Surrogate-model predictions

m-HfO2, complex of Y in place of one Hf atom and an extra, interstitial Mn atom | ML-estimated HSE06 | energy lowering upon pairing, Y_Hf(-1) + Mn_i(-1) → Y_Hf–Mn_i(-2) -0.02 eV